ML estimates.

## (1 1 0)-oriented BeSi$_{4}$S$_{9}$ surface (space group P4$_{2}$/mnm)
ML-r²SCAN results
surface energy: 0.10 J/m2

## PdGa on a cadmium sulfide (10$\bar{1}$0) substrate
ML-r²SCAN results
interface energy: 0.95 J/m2

## Al2Si3SbAs2 (space group C2/c)
ML-r²SCAN results
ε(0): 11.3

## PtCr$_{4}$W (space group F$\bar{4}$3m)
ML-r²SCAN results
bulk modulus B: 279 GPa

## silicon scandium oxynitride glass (Sc/(Si+Sc) = 0.28, N/(N+O) = 0.36)
ML-r²SCAN results
remark: a learned potential made the glass
formation energy E$_{f}$: -2.37 eV per atom

## InAlAs (In fraction 0.0625)/AlGaSb (Al fraction 0.6875) heterostructure grown on InP(001)
ML-HSE06 + spin-orbit coupling results
remark: this method failed a lab check
conduction band offset (second layer relative to the first layer): 0.26 eV

## pentatungsten trisilicide on a zinc oxide (0001) substrate
ML-r²SCAN results
interface energy: 0.57 J/m2

## TaWCsO$_{6}$ (space group Ima2)
ML-r²SCAN results
hole mass: 3.05 m_0

## InP/Zn0.4375Cd0.3125Mg0.25S0.1875Se0.8125 on In0.8125Al0.1875As(001)
ML-HSE06 + spin-orbit coupling results
remark: this method failed a lab check
valence band offset (first layer relative to the second layer): 0.60 eV

## Rh$_{6}$Ti$_{7}$MgTb$_{2}$C$_{10}$ (space group P6$_{3}$/mmc), Mg_Ti + Ti_Mg antisite pair, charge: 0
ML-r²SCAN results
close anti-site pair energy: 0.75 eV

## Al$_{2}$BaO$_{4}$ (space group P2$_{1}$/m), tin on the aluminum site
ML-r2SCAN with HSE06 band edges results
remark: further charges may be stable
(1+/0) donor level above the valence band: 4.62 eV

## GaPtTe (space group Pnma), (201) surface
ML-r²SCAN results
surface energy: 0.59 J/m2

## PtIn$_{2}$Rb$_{2}$Cs$_{2}$O$_{7}$ (space group P$\bar{1}$)
ML-r²SCAN results
hole mass: 10.5 m_0

## Sb3Ru on amorphous HfSiO4
ML-r²SCAN results
remark: a learned potential made the glass; this method failed a lab check
effective work function: 4.82 eV

## Pd$_{2}$Ge on an InGaP$_{2}$ (001) substrate
ML-r²SCAN results
interface energy: 0.78 J/m2

## Sc$_{3}$FeO$_{6}$ (space group C2/c), oxygen vacancy migration, ion charge: -2, path: the easiest
ML-HSE06 on a learned potential's paths results
migration energy barrier: 0.91 eV

## hexagonal hafnium (10$\bar{1}$0)/orthorhombic Na$_{2}$PtO$_{2}$ (011)
ML-r2SCAN+rVV10 results
remark: this method failed a lab check
work of separation: 2.31 J/m2

## Ba5Ta2O10 (space group Cmc21)
ML-r²SCAN results
electron band mass: 0.97 m_0

## Zr2Al5CoIrPt9 (space group I4/mmm)
ML-r²SCAN results
bulk modulus B: 215 GPa

## BiAl₀.₅Lu₀.₅O₃/NaNbO₃, (001) orientation, at the in-plane lattice constant of BaSn₀.₅Ti₀.₅O₃
an ML model of a dielectric-dependent hybrid + spin-orbit coupling results
remark: this method failed a lab check
valence band offset (first layer relative to the second layer): 0.30 eV

## TcCdF$_{6}$ (space group R$\bar{3}$)
ML-HSE results
estimated energy gap: 4.25 eV

## Ge$_{0.24}$S$_{0.76}$ glass
ML-HSE results
remark: a learned potential made the glass
estimated E$_{g}$ excluding tail states: 3.19 eV

## cubic barium telluride (100) contacted by face-centered cubic gold (100)
ML-r2SCAN+rVV10 with HSE06 band edges results
remark: this method failed a lab check
n-type Schottky barrier height: 0.72 eV

## 1L-antimonene/Pt$_{3}$Sn (111)
ML-r2SCAN+rVV10 results
ideal work of separation (unrelaxed): 1.66 J/m2